Note: every value here is a machine-learned estimate of the named method's result; none was calculated or measured. Some random noise has been added.

The ML-DFT-HSE06 prediction for the Eb (positive = bound) for neutral defects of a complex of an interstitial tungsten atom and an interstitial boron atom (W(i)–B(i)) in rhombohedral AlLaO3 is 2.09 eV.
Next is a defect pair of substitutional silicon on the gallium site and the manganese interstitial in zinc-blende GaAs, where ML-DFT-HSE06 puts the complex binding energy for neutral defects (isolated defects minus complex) at 0.4 eV.
Property: pair binding energy for neutral pair from neutral constituents (positive if bound); system: a bromine dopant on a carbon site complexed with a zirconium dopant on a silicon site (Br_C–Zr_Si) in 3C-SiC; ML-DFT-HSE06 value: about 0.6 eV.
For the binding energy (positive if they attract) (between neutral defects) for a pair made of substitutional vanadium on the silicon site and substitutional arsenic on the silicon site in 3C-silicon carbide (F-43m), the ML-DFT-HSE06 value is 0.78 eV.
What does ML-DFT-HSE06 give for the complex binding energy (positive if bound) for neutral pair from neutral constituents of Pd on Ga's site next to interstitial N in wurtzite GaN (P63mc)? 1.34 eV.
Q: What is the ML-DFT-HSE06 pairing energy (> 0 is attractive) for neutral pair from neutral constituents for gallium-site gold next to gallium-site platinum in GaSb-I? A: about 0.0 eV.
